Neural-network predictions for real and hypothetical materials (not calculations):

We ran ML-r2SCAN on LiSrLuS3 (#12) and found that its mh* is 0.95 m_0. We ran ML-r2SCAN on Zn2HgF6 (P-31m) and found that its mh* is 2.01 m_0. When LiGaN (P-3m1) is calculated with ML-r2SCAN, the mh* is 0.59 m_0. We ran ML-r2SCAN on TlNiPaS3 (#4) and found that its mh* is 3.8 m_0. When RbMgSiAgTe4 (P-1) is calculated with ML-r2SCAN+rVV10, the mh* is 0.89 m_0. We ran ML-r2SCAN+rVV10 on Cs2AlP2S7 (#12) and found that its mh* is 2.61 m_0. When Ba3AlGaC4N8 (#2) is calculated with ML-r2SCAN, the mh* is 2.19 m_0. We ran an ML model of a calculation of effective masses (r2SCAN on HSE06+D3's structure, without spin-orbit coupling) on Sc2TeSe2 (Immm) and found that its mean hole effective mass mh* is 0.310 m_0. When GaNi9B15Cl2O38 (#156) is calculated with ML-r2SCAN+U, the mh* is 8.4 m_0. When C8H14N2O7S2 (P2/c) is calculated with ML-r2SCAN+rVV10, the mh* is 11.9 m_0. When Pb4HfMo3O15 (P21) is calculated with ML-r2SCAN+U, the mh* is 3.8 m_0. We ran ML-r2SCAN+U on FeTcAgSO6 (#19) and found that its mh* is 13.2 m_0. When Y3Lu2Ti5Ga5O25 (#55) is calculated with ML-r2SCAN, the mh* is 5.5 m_0. When Zn4GeN4 (#14) is calculated with ML-r2SCAN, the mh* is 1.28 m_0. When KAgZn2Cl6 (#15) is calculated with ML-r2SCAN+rVV10, the mh* is 4.4 m_0. We ran ML-r2SCAN+rVV10 on C10H20Cl4O3 (Cmm2) and found that its mh* is 11.9 m_0. We ran ML-r2SCAN+rVV10 on FrNpBr6 (#166) and found that its mh* is 4.1 m_0. We ran ML-r2SCAN on Lu2NpTaCd4O12 (#5) and found that its mh* is 7.8 m_0. We ran ML-r2SCAN+U+rVV10 on FrTl2Co3I3Cl6 (#2) and found that its mh* is 3.7 m_0. We ran ML-r2SCAN+rVV10 on K2LiVS4 (#70) and found that its mh* is 1.78 m_0. When In2TlAlTe4 (#5) is calculated with ML-r2SCAN+rVV10, the mh* is 0.45 m_0. We ran ML-r2SCAN+rVV10 on Np2TeCl8 (#71) and found that its mh* is 8.7 m_0. We ran ML-r2SCAN+U on Co2CuScO6 (#146) and found that its mh* is 5.4 m_0. When La11Y5O24 (#5) is calculated with ML-r2SCAN, the mh* is 5.6 m_0. We ran ML-r2SCAN on GaPO4 (#141) and found that its mh* is 2.52 m_0. When BrCl2 (#1) is calculated with ML-r2SCAN+rVV10, the mh* is 3.07 m_0. When CuC4N2H4Cl2 (#12) is calculated with ML-r2SCAN+rVV10, the mh* is 6.3 m_0. We ran ML-r2SCAN+rVV10 on KCdZnBr5 (#15) and found that its mh* is 2.65 m_0. We ran ML-r2SCAN on MgBi2Nb2O9 (#36) and found that its mh* is 4.6 m_0. When ScAuSe2 (#31) is calculated with ML-r2SCAN+rVV10, the mh* is 0.53 m_0. We ran ML-r2SCAN on Rb2CuVO4 (#87) and found that its mh* is 8.7 m_0. We ran ML-r2SCAN+U on RaCrF4 (#140) and found that its mh* is 23.5 m_0.